{"compound": "BaLa2O4", "space_group": "Fd-3m", "method": "ML-r2SCAN+rVV10", "cohesive energy with SOC [eV atom⁻¹]": 6.55}
{"compound": "nickel selenite (NiSeO₃)", "space_group": "No. 12", "method": "ML-r2SCAN+rVV10", "VB1–VB2 splitting in the spin channel of the VBM [eV]": 0.081}
{"compound": "Mg₃VS₄", "space_group": "No. 139", "method": "ML-r2SCAN+rVV10", "volume per atom [Å^3/atom]": 16.9}
{"compound": "Ca₆PbSb₂", "space_group": "No. 189", "method": "ML-r2SCAN+rVV10", "maximum ρλ over the transport axes [×10⁻¹⁶ Ω m²]": 210}
{"compound": "Ba₂SrCaMgSi₂", "space_group": "No. 8", "method": "ML-r2SCAN meta-GGA", "Θ_D [K]": 217}
{"compound": "GaFe₃Co₈Sb₄O₂₄", "space_group": "No. 2", "method": "ML-r2SCAN+U+rVV10 and HSE06", "R (below E_g)": 0.128}
{"compound": "PrB₆(111) (Pm-3m)/CuCl(110) (F-43m) interface", "method": "ML-r2SCAN+rVV10", "interface dipole potential step ΔV [eV]": -0.71}
{"compound": "Al₈Cu₂NiRuRh₄", "space_group": "No. 8", "method": "ML-r2SCAN meta-GGA", "bulk modulus (K) [GPa]": 179}